Predictions of a model fitted to DFT for possibly hypothetical materials (not calculations)

Crystal, Theory, Remark, Result
P42/nmc Zn3P2(100) on C2/m Gd3BiO3(100), ML-r2SCAN+rVV10 with HSE06 band edges, 4f levels left out, valence-band edge of Zn3P2 above that of Gd3BiO3 -1.0 eV
GaSe(0001) (P6_3/mmc)/NaScO2(0001) heterojunction, ML-r2SCAN+rVV10 with HSE06 band edges, -, valence-band edge of GaSe above that of NaScO2 -0.9 eV
"I4/mcm TlInSe2(110) on F-43m AlP(100), fit 2", ML-r2SCAN+rVV10 with HSE06 band edges, -, valence-band edge of TlInSe2 above that of AlP 0.3 eV
F-43m InP(111)B on I-42m Zr3GeO8(001), ML-r2SCAN+rVV10 with HSE06 band edges, -, valence-band edge of InP above that of Zr3GeO8 3.6 eV
"CsAu(110)/ferroelectric orthorhombic HfO2(110) heterojunction, coincidence cell 2", ML-r2SCAN+rVV10 with HSE06 band edges, -, valence-band edge of CsAu above that of HfO2 2.6 eV
Lu2Si2O7(010)/AlP(110) heterojunction, ML-r2SCAN+rVV10 with HSE06 band edges, -, valence-band edge of Lu2Si2O7 above that of AlP -2.6 eV
AlSb(110)/monoclinic HfZrO4(10-2) [ferroelectric hafnia (210)] heterojunction, ML-r2SCAN+rVV10 with HSE06 band edges, -, valence-band edge of AlSb above that of HfZrO4 3.8 eV
Bi12GeO20(110)/Tm2O3(110) heterojunction, ML-r2SCAN+rVV10 with HSE06 band edges, 4f levels left out, valence-band edge of Bi12GeO20 above that of Tm2O3 0.7 eV
BeO2H2(001)/BeS(110) heterojunction, ML-r2SCAN+rVV10 with HSE06 band edges, -, valence-band edge of BeO2H2 above that of BeS -2.8 eV
Fd-3m Ge(100) on P63/mmc CuAlO2(10-10), ML-r2SCAN+rVV10 with HSE06 band edges, -, valence-band edge of Ge above that of CuAlO2 2.0 eV
ScAl3C3(0001)/AlN(10-10) heterojunction, ML-r2SCAN+rVV10 with HSE06 band edges, -, valence-band edge of ScAl3C3 above that of AlN 3.5 eV
Li2Te(111)/ZnAl2O4(100) heterojunction, ML-r2SCAN+rVV10 with HSE06 band edges, -, valence-band edge of Li2Te above that of ZnAl2O4 3.1 eV